Surrogate-model predictions

According to surrogate r²SCAN+rVV10, F-43m CdTe(100) on Pnnm CaCl2(010) has a work of separation W$_{sep}$ of 0.23 J/m².